# Surrogate-model predictions for possibly hypothetical materials (not calculations)

[ML-r2SCAN+rVV10] film of Y(0001) on ZnAl2O4(001) (spinel type) (remark: this method failed a lab check): work of separation = 2.1 J/m²
[ML-r2SCAN+rVV10] film of Au(001) on LaScO3(010) (orthorhombic perovskite type) (remark: this method failed a lab check): work of separation = 1.1 J/m²
[ML-r2SCAN+rVV10] film of Mo(110) on YOF(0001) (rhombohedral oxyfluoride type) (remark: this method failed a lab check): work of separation = 0.6 J/m²
[ML-r2SCAN+rVV10] Tl(0001) on Si2N2O(010) (sinoite structure) (remark: this method failed a lab check): work of separation = 0.9 J/m²
[ML-r2SCAN+rVV10] film of Sn(100) on Y2O3(110) (bixbyite type) (remark: this method failed a lab check): work of separation = 0.8 J/m²
[ML-r2SCAN+rVV10] film of TiN(001) on MoO2(−101) (tugarinovite type) (remark: this method failed a lab check): work of separation = 1.5 J/m²
[ML-r2SCAN+rVV10] Cu(001) on MgF2(101) (rutile structure) (remark: this method failed a lab check): work of separation = 0.5 J/m²
[ML-r2SCAN+rVV10] film of Ca(001) on MgTiO3(10−14) (ilmenite type) (remark: this method failed a lab check): work of separation = 1.4 J/m²